Rough figures, taken from calculations and perturbed at random.

Result for ZrW2 on AlN(000-1) (remark: this method failed its lab check), approximate r2SCAN with HSE06 band edges level, barrier height Φ_Bp: 4.63 eV.
With the approximate r²SCAN functional, the unrelaxed interfacial separation energy per unit area for largely disordered BePt on amorphous HfO2 with 7 O/nm² between them (remark: a learned potential made the glass) works out to about 4.48 J m-2.
With approximate r²SCAN, the lowest energy found relative to the nearest-neighbour configuration for defects 5.67 Å apart in charge state 0 for the zinc-silicon pair (Zn_{Ga}–Si_{Ga}) in zinc blende GaAs (#216) is about 0.1 eV.
The band line-up shift (GaAs minus Ge) for Sn in place of Ge at the interface of GaAs on Ge(001) (1.55×10¹⁴ per cm²), according to approximate r²SCAN, is about -0.01 eV.
What does approximate r²SCAN give for the bulk-to-interface segregation energy ΔE_seg (In0.5Al0.5P bulk reference) of the S-on-P substitutional defect at the interface of In0.5Al0.5P on (001)-oriented In0.5Ga0.5P (sheet concentration of 0.78×10¹⁴ atoms/cm²)? about 0.0 eV.
We report the approximate r2SCAN (VASP, relaxed) change in electron Schottky barrier height for sulfur incorporated in the film on the Si site surrounded by 5 Ti and 3 Si atoms (site 8) in wide sample 9 of silicon contacted with amorphous Ti0.50Si0.50 as -0.03 eV.
With exchange and correlation described by approximate r2SCAN+rVV10 with HSE06 band edges, the valence band offset ΔE_v (positive if lower in HgI2) for the HgI2/Sb2Te2Se vdW heterojunction (remark: this method failed a lab check: barrier for holes) is about 1.69 eV.
Question: For W migration by the interstitial mechanism in Ge (Fd-3m, diamond-cubic, charge +1, unpaired electrons: 1) (remark: The search reached its limit of time before it had tried every likely hop, so a lower path is likelier than usual; If the spin changes on the way, to 3 unpaired electrons, the barrier in r2SCAN in the smaller cell could be as low as 0.66 eV), what is the 3D migration barrier in approximate r²SCAN? Answer: about 1.22 eV.
Checked the approximate r2SCAN+rVV10 with HSE06 band edges conduction band offset ΔE_c (positive if lower in MoSSe) for Bi2Te3 on MoSSe and got -1.0 eV.
For the scandium-sulfur pair (Sc_{Hf}–S_{O}) in monoclinic HfO2 (#14) (remark: a level of S_O–Sc_Hf may be missing), approximate HSE06 gives the binding energy E_b (n-type limit, E_F = E_c, > 0 is attractive) as 0.08 eV.
Approximate HSE06 | the tantalum-carbon pair (Ta_{Hf}–C_{O}) in HfZrO4 (#7, modeled as an ordered alloy) (remark: some electrons of C_O–Ta_Hf(-5) may be the host's own) | trap level E_t − E_v (-3/-5) | 4.93 eV
Within approximate r²SCAN, the trap level E_t − E_v (+1/-1) for the hafnium-gallium pair (Hf_{Al}–Ga_{Al}) in θ-Al2O3 comes to 4.62 eV.
